Estimates for ideal, clean interfaces

## R-3m NaYS2 (0001) deposited on P4/nmm LaCuOS (001)
ML-estimated r2SCAN+rVV10 results
W_sep: 1.11 J/m^2

## Fm-3m VN (100) deposited on Pm-3m Pd3Sn (111)
ML-estimated r2SCAN+rVV10 results
W_sep: 1.63 J/m^2

## Im-3m Cr (110) deposited on P-3m1 CaI2 (0001)
ML-estimated r2SCAN+rVV10 results
remark: this method failed a lab check: work of separation
W_sep: 0.26 J/m^2

## Pnnm PtGe2 (101) deposited on Im-3m Cr (100)
ML-estimated r2SCAN+rVV10 results
W_sep: 2.81 J/m^2

## Pm-3m VTc(110) on Fm-3m ZrO2(110)
ML-estimated r2SCAN+rVV10 results
remark: this method failed a lab check: work of separation
W_sep: 2.19 J/m^2

## P63mc CdS (11-20) deposited on R-3m RbLuSe2 (0001)
ML-estimated r2SCAN+rVV10 results
W_sep: 0.37 J/m^2

## Pmmn Cu3Sn (001) deposited on I4/m Nb5Se4 (110)
ML-estimated r2SCAN+rVV10 results
W_sep: 1.15 J/m^2

## P-62m Pd2Ge (11-21) deposited on Fd-3m LaPt2 (111)
ML-estimated r2SCAN+rVV10 results
W_sep: 2.9 J/m^2

## R-3m RbPrSe2 (10-11) deposited on R-3m RbNdSe2 (10-11)
ML-estimated r2SCAN+rVV10 results
W_sep: 0.94 J/m^2

## Fm-3m KCl (110) deposited on P6222 CrSi2 (10-10)
ML-estimated r2SCAN+rVV10 results
W_sep: 1.09 J/m^2

## Pnma BaI2(001) on P42/mnm GeO2(101)
ML-estimated r2SCAN+rVV10 results
W_sep: 0.54 J/m^2

## Cmcm V2B3 (010) deposited on P-3m1 Sb2Te (0001)
ML-estimated r2SCAN+rVV10 results
W_sep: 2.23 J/m^2